{"compound": "In3Tb10Sb3(11-20) surface", "space_group": "P-62m", "method": "ML-r2SCAN+rVV10", "surface energy [J/m2]": 1.29}
{"compound": "SrCu2In", "space_group": "Fm-3m", "system": "(210) surface", "method": "ML-DFT (r2SCAN)", "surface energy [J/m2]": 0.51}
{"compound": "Ga15MnAs15Se(10-10) surface", "space_group": "R3m", "method": "ML-DFT (r2SCAN)", "surface energy [J/m2]": 0.67}
{"compound": "Sr2NiGe2Rh2(0 1 0) surface", "space_group": "Pmma", "method": "ML-DFT (r2SCAN)", "surface energy [J/m2]": 0.78}